TaSi2(10−11) with a La(111) overlayer | ML-r2SCAN+rVV10 (remark: this method failed a lab check) | W_sep: 3.0 J m⁻²
a-Na15Ge14Te40Se31 | ML-r2SCAN with HSE06's shift (remark: a learned potential made the glass; this method failed a lab check) | predicted optical band gap (Tauc): 1.0 eV
a-(HfO2)0.772(TiO2)0.169(La2O3)0.058 | ML-r2SCAN+rVV10 (remark: a learned potential made the glass) | energy of formation: -3.7 eV/atom
PdLa/a-HfO2 interface | ML-DFT (r2SCAN) (remark: a learned potential made the glass; this method failed a lab check) | effective work function (EWF): 3.4 eV
V2C/CdZnTe2(001) stack | ML-DFT (r2SCAN) | energy per unit interface area: 1.5 J m⁻²
YVO4(110) with a Li(110) overlayer | ML-r2SCAN+rVV10 with HSE06 band edges | electron barrier height: 0.2 eV
Ba3SnS4 in Pmm2, temperature: 300 K | ML-DFT (r2SCAN) | phonon thermal conductivity of the isotopically pure crystal: 1.9 W/m·K
CuInTe2 in P-4m2, (112) surface | ML-DFT (r2SCAN) | VBM depth below vacuum: 4.8 eV
LaSc11Ga4O24 in Amm2 | ML-DFT (r2SCAN) | bulk modulus B0: 179 GPa
MgTiO3 in R-3, interstitial H | ML-DD-RSH-CAM (remark: further charges may be stable) | acceptor level (1-/0) above Ev: 5.7 eV
Sc2Te in Pnma | ML-DFT (r2SCAN) (remark: without LO-TO splitting) | maximum zone-center phonon frequency (no LO-TO splitting): 249 cm⁻¹
NaFe(CO3)2(0001) surface in R-3, from the bulk band edges | ML-hybrid DFT (HSE06) | VBM depth below vacuum: 6.3 eV
Gd/SiGe(100) stack | ML-r2SCAN with HSE06 band edges (remark: this method failed a lab check; 4f levels left out) | electron barrier height: 0.3 eV
Pd5C3Bi in Amm2 | ML-DFT (r2SCAN) | unscreened plasma frequency ωp from the r²SCAN functional: 3.7 eV
monolayer HfS2 on Mo(100) | ML-r2SCAN+rVV10 | unrelaxed work of separation W_sep: 2.7 J m⁻²
Na2MoO3(TeO3) in P2_1/c, temperature: 300 K | ML-DFT (r2SCAN) | phonon thermal conductivity of the isotopically pure crystal: 1.4 W/m·K
amorphous Nb0.5Zr0.5O1.37N0.59 on Ge | ML-r2SCAN with hybrid band edges (remark: a learned potential made the glass; this method failed a lab check) | conduction band offset (CBO, Nb0.5Zr0.5O1.37N0.59 relative to Ge): 0.8 eV
CuGeAsPo in R3m | ML-r2SCAN+rVV10, quasi-harmonic to first order | average linear CTE at room temperature (r2SCAN): 8 ppm/K
CoGe3/a-HfO2 interface | ML-DFT (r2SCAN) (remark: a learned potential made the glass; this method failed a lab check) | effective work function (EWF): 4.2 eV
YInS3 in P21/m, at 300 K | ML-r2SCAN+rVV10 | phonon thermal conductivity of the isotopically pure crystal: 2.0 W/m·K
amorphous As28Sb15Se57 | ML-r2SCAN+D3 (remark: a learned potential made the glass) | predicted band gap (tail states excluded): 1.6 eV
a-Y2Ge17Se81 | an ML model of a learned potential | density (d): 4.0 g/cc
a-(Al2O3)0.443(K2O)0.197(SiO2)0.361 | ML-r2SCAN+rVV10 (remark: a learned potential made the glass) | E: 65 GPa
a-(SiO2)0.701(Ta2O5)0.149(Al2O3)0.149 | ML-DFT (r2SCAN) (remark: a learned potential made the glass) | ΔEf: -2.9 eV/atom
Sr4Ca5MnZn2Co5 in R-3m, (0001) surface | ML-DFT (r2SCAN) | workfunction: 2.7 eV
Al7Ta16AsO48(1 1 5) surface in Fmmm, from the bulk band edges | ML-hybrid DFT (HSE06) | VBM depth below vacuum: 5.3 eV
Sm7GdSeS4O7 in C2 | ML-hybrid DFT (HSE06) | optical dielectric constant: 5.1
TiC/BP(001) stack | ML-DFT (r2SCAN) | energy per unit interface area: 1.1 J m⁻²
a-(SiO2)0.701(Al2O3)0.299 | an ML model of a learned potential | density (d): 2.4 g/cc
CoAl3 in I4/mmm | ML-DFT (r2SCAN) | shear elastic modulus: 77 GPa
CsNbS2 in P63/mmc | ML-hybrid DFT (HSE06) | predicted band-gap energy: 1.0 eV
a-(Y2O3)0.277(Al2O3)0.262(SiO2)0.4(TiO2)0.062 | an ML model of a learned potential | density (d): 3.7 g/cc